{"compound": "Sr₂Mn₃FeGe₄", "space_group": "P-4m2", "method": "ML-r²SCAN", "plasma frequency ω_p [eV]": 1.58}
{"compound": "Zr₄NiZn", "space_group": "I422", "method": "ML-r²SCAN", "plasma frequency ω_p [eV]": 2.89}